ML-r²SCAN with HSE06 band edges predicts that the gallium self-interstitial in ScGaF₆ (space group R3̄) (at the defect's most favorable μ limit) (remark: further charges may be stable) has a defect formation energy at the valence band maximum (q = 0) of 4.48 eV.
ML-r²SCAN with HSE06 band edges predicts that a chlorine-for-oxygen substitution in lanthanum zirconate (space group C2/m) (at the defect's most favorable μ limit) (remark: further charges may be stable) has a defect formation energy at the valence band maximum (q = 0) of 1.85 eV.
ML-r²SCAN with HSE06 band edges predicts that P on Mg's site in K4MgP14 (space group P-1) (in the growth that favours it most) (remark: further charges may be stable) has a defect formation energy at the valence band maximum (q = 0) of 1.43 eV.
ML-r²SCAN+rVV10 with HSE06 band edges gives a titanium-for-gallium substitution in Ga₄Sb₃As (space group P4̄3m) (at the defect's most favorable μ limit) (remark: further charges may be stable) a defect formation energy at the valence band maximum (q = 0) of 1.97 eV.
ML-r²SCAN with HSE06 band edges gives an antimony-for-tungsten substitution in beta-tungsten(VI) oxide (space group Pbcn) (at the defect's most favorable μ limit) (remark: further charges may be stable) a defect formation energy at the valence band maximum (q = 0) of 1.67 eV.
ML-r²SCAN with HSE06 band edges gives the bismuth self-interstitial in cubic antiperovskite Ba₃BiN (at the defect's most favorable μ limit) (remark: further charges may be stable) a defect formation energy at the valence band maximum (q = 0) of 3.76 eV.
ML-r²SCAN with HSE06 band edges gives an arsenic-for-silicon substitution in CuSi₂P₃ (space group Cc) (at the defect's most favorable μ limit) (remark: further charges may be stable) a defect formation energy at the valence band maximum (q = 0) of 1.45 eV.
ML-r²SCAN with HSE06 band edges predicts that a strontium-for-silver substitution in Ag₂CdGeSe₃S (space group Cm) (at the defect's most favorable μ limit) (remark: further charges may be stable) has a defect formation energy at the valence band maximum (q = 0) of 1.75 eV.
ML-r²SCAN+rVV10 with HSE06 band edges gives an antimony-for-tin substitution in tin(IV) sulfide (space group P6₃mc) (at the defect's most favorable μ limit) (remark: further charges may be stable) a defect formation energy at the valence band maximum (q = 0) of 0.42 eV.
ML-r²SCAN with HSE06 band edges predicts that a phosphorus vacancy in Ag₃Sn₂Si₃P₆ (space group I4̄3m) (at the defect's most favorable μ limit) (remark: further charges may be stable) has a defect formation energy at the valence band maximum (q = 0) of 1.67 eV.
ML-r²SCAN with HSE06 band edges gives a vanadium-for-beryllium substitution in BeSiAsP (space group I2₁2₁2₁) (at the defect's most favorable μ limit) (remark: further charges may be stable) a defect formation energy at the valence band maximum (q = 0) of 1.83 eV.
ML-r²SCAN with HSE06 band edges predicts that an iodine-for-oxygen substitution in BaLiAs₃O₉ (space group P2₁2₁2₁) (at the defect's most favorable μ limit) (remark: further charges may be stable) has a defect formation energy at the valence band maximum (q = 0) of 2.86 eV.
ML-r²SCAN with HSE06 band edges gives an indium-for-silicon substitution in osmium sesquisilicide (space group Pbcn) (at the defect's most favorable μ limit) (remark: further charges may be stable) a defect formation energy at the valence band maximum (q = 0) of 1.90 eV.
ML-r²SCAN with HSE06 band edges gives a carbon-for-oxygen substitution in titania (space group C2/m) (at the defect's most favorable μ limit) (remark: further charges may be stable) a defect formation energy at the valence band maximum (q = 0) of 4.47 eV.
ML-r²SCAN+rVV10 with HSE06 band edges predicts that a bromine-for-selenium substitution in silicon diselenide (space group Ibam) (at the defect's most favorable μ limit) (remark: further charges may be stable) has a defect formation energy at the valence band maximum (q = 0) of 1.67 eV.
ML-r²SCAN with HSE06 band edges gives a copper vacancy in Cu₂CdSiTe₄ (space group Pmn2₁) (at the defect's most favorable μ limit) (remark: further charges may be stable) a defect formation energy at the valence band maximum (q = 0) of 0.45 eV.
ML-r²SCAN with HSE06 band edges gives a manganese-for-gallium substitution in gallium(III) oxide (space group R3̄c) (at the defect's most favorable μ limit) (remark: further charges may be stable) a defect formation energy at the valence band maximum (q = 0) of 0.63 eV.
ML-r²SCAN with HSE06 band edges predicts that a lead-for-bismuth substitution in BGO (space group I4̄3d) (at the defect's most favorable μ limit) (remark: further charges may be stable) has a defect formation energy at the valence band maximum (q = 0) of 1.11 eV.
ML-r²SCAN+rVV10 with HSE06 band edges gives a bismuth-for-tin substitution in Ag₂BeSnSe₄ (space group I4̄) (at the defect's most favorable μ limit) (remark: further charges may be stable) a defect formation energy at the valence band maximum (q = 0) of 1.03 eV.
ML-r²SCAN with HSE06 band edges predicts that an iron-for-silicon substitution in BaSi₂O₂N₂ (space group Pbcn) (at the defect's most favorable μ limit) (remark: further charges may be stable) has a defect formation energy at the valence band maximum (q = 0) of 2.49 eV.
ML-r²SCAN with HSE06 band edges predicts that an iron-for-hafnium substitution in HfTi₃O₈ (space group P1̄) (at the defect's most favorable μ limit) (remark: further charges may be stable) has a defect formation energy at the valence band maximum (q = 0) of 1.93 eV.
ML-r²SCAN with HSE06 band edges predicts that a nitrogen-for-phosphorus substitution in cobalt diphosphide (space group P2₁/c) (at the defect's most favorable μ limit) (remark: further charges may be stable) has a defect formation energy at the valence band maximum (q = 0) of 2.56 eV.
ML-r²SCAN with HSE06 band edges gives a hydrogen-for-oxygen substitution in strontia (space group Fm3̄m) (at the defect's most favorable μ limit) (remark: further charges may be stable) a defect formation energy at the valence band maximum (q = 0) of 1.99 eV.
ML-r²SCAN with HSE06 band edges gives a zinc-on-beryllium antisite defect in Zn₃BeO₄ (space group Pmn2₁) (at the defect's most favorable μ limit) (remark: further charges may be stable) a defect formation energy at the valence band maximum (q = 0) of 0.24 eV.
ML-r²SCAN with HSE06 band edges gives Zr on Y's site in SrYMgTaO6 (space group Pc) (in the growth that favours it most) (remark: further charges may be stable) a defect formation energy at the valence band maximum (q = 0) of 1.32 eV.
ML-r²SCAN with HSE06 band edges gives Nb on Zr's site in Pb2ZrTiO6 (space group R3m) (in the growth that favours it most) (remark: further charges may be stable) a defect formation energy at the valence band maximum (q = 0) of 1.37 eV.
ML-r²SCAN with HSE06 band edges gives Tm on In's site in CaIn4S7 (space group Pmn21) (in the growth that favours it most) (remark: further charges may be stable) a defect formation energy at the valence band maximum (q = 0) of 0.85 eV.
ML-r²SCAN+rVV10 with HSE06 band edges gives Hf on In's site in CdIn4As4S (space group R3m) (in the growth that favours it most) (remark: further charges may be stable) a defect formation energy at the valence band maximum (q = 0) of 1.48 eV.
ML-r²SCAN with HSE06 band edges gives interstitial S in TiSbPS7 (space group Pm) (in the growth that favours it most) (remark: further charges may be stable) a defect formation energy at the valence band maximum (q = 0) of 0.85 eV.
ML-r²SCAN with HSE06 band edges predicts that a sulfur-for-arsenic substitution in CaZn₂As₂ (space group P3̄m1) (at the defect's most favorable μ limit) (remark: further charges may be stable) has a defect formation energy at the valence band maximum (q = 0) of 1.90 eV.
ML-r²SCAN with HSE06 band edges gives Ge on Ga's site in Ga3O3(PO4) (space group R3m) (in the growth that favours it most) (remark: further charges may be stable) a defect formation energy at the valence band maximum (q = 0) of 2.19 eV.
ML-r²SCAN+rVV10 with HSE06 band edges gives a zirconium-for-holmium substitution in CsHoZnTe₃ (space group Cmcm) (at the defect's most favorable μ limit) (remark: further charges may be stable) a defect formation energy at the valence band maximum (q = 0) of 0.45 eV.